Estimated by a model fitted to DFT

| compound | functional | remark | ideal work of separation [J/m^2] |
|---|---|---|---|
| Fe (110) deposited on Ta-ended Ta2N (0001) | ML-r²SCAN+rVV10 | this method has passed no lab check, and failed one on pairs that react | 5.5 |
| antifluorite Ir2P (111) covered by trigonal PtSe2 (0001) | ML-r²SCAN+rVV10 | - | 1.85 |
| hexagonal Tm (10-10) covered by hexagonal Re (0001) | ML-r²SCAN+rVV10 | - | 3.74 |
| Pnma Ni2Si(100) on P63/mmc Be(10-11) | ML-r²SCAN+rVV10 | - | 3.81 |
| Fm-3m RbI(110) on Pnma GeS(001) | ML-r²SCAN+rVV10 | - | 0.27 |
| Pnma CoB(210) on P21/m HfTe3(001) | ML-r²SCAN+rVV10 | - | 1.02 |
| Pmmn Ag3Sn(001) on P-62m TaN(10-11) | ML-r²SCAN+rVV10 | - | 1.78 |
| orthorhombic Pb3O4 (100) covered by cubic Sr3SnO (100) | ML-r²SCAN+rVV10 | this method failed a lab check: work of separation | 2.84 |
| P42/mnm RuIn3(001) on P21/m Zn3Mo2O9(101) | ML-r²SCAN+rVV10 | - | 0.98 |
| P43212 Cu2S(101) on P4/nmm LaCuOS(001) | ML-r²SCAN+rVV10 | - | 1.25 |
| tetragonal Tb2O2Te (101) covered by face-centered cubic Pt (100) | ML-r²SCAN+rVV10 | this method failed a lab check: work of separation | 2.06 |
| triclinic CaGe2O5 (100) covered by tetragonal SnO (001) | ML-r²SCAN+rVV10 | - | 0.41 |
| hexagonal PdTe (0001) covered by orthorhombic PtSi (101) | ML-r²SCAN+rVV10 | - | 2.48 |
| tetragonal Ti2N (110) covered by cubic BaMoO3 (100) | ML-r²SCAN+rVV10 | - | 4.11 |
| P63/mmc Lu(10-10) on P63/mmc Ru(10-11) | ML-r²SCAN+rVV10 | - | 4.52 |
| P63/mmc Ti2GaN(0001) on Fm-3m Li2O(111) | ML-r²SCAN+rVV10 | this method failed a lab check: work of separation | 0.77 |